Estimates from a network trained on simulations for known or invented materials

Compound, Space group, System, Theory, Surface energy per unit area [J/m^2]
K2Sn2Se3, C2/c, (110) surface, ML-r²SCAN+rVV10, 0.26
TaZrN, #129, (210) surface, ML-DFT-r2SCAN, 2.38